Estimates, from a fitted model

For each compound: ML-estimated C12 [GPa]; ML-estimated highest optical phonon frequency [cm⁻¹]; ML-estimated Young's modulus [GPa]; ML-estimated θ_D [kelvin]
Ta3Si: 144 313 275 283
Li0.1Co0.9O: 116 535 174 508
Nb5SiB2: 112 592 374 559
Ti0.3636B2Nb0.5454: 87 860 580 988
Cu0.85Ni0.15: 132 273 150 363
Nb0.94Cd0.06: 132 229 93 264
CeSi2Os2: 87 435 202 300
Sr4MgI3F7: 26.0 426 51 244
TmAlPd2: 98 250 105 237
Ni0.2Pd0.8 (Fm-3m): 152 234 158 299
MgRuO3: 148 654 201 541
Ti0.252V0.588Zr0.22Al0.94: 109 386 202 537
Fe2.925Ca0.0761Ba0.0049Mg0.069Al1.9Si3O12: 111 1013 234 713
Co3As (P6_3/mmc, no. 194): 126 302 148 347
Hf0.4Zr0.6: 72 147 110 245
NbSi: 115 459 296 528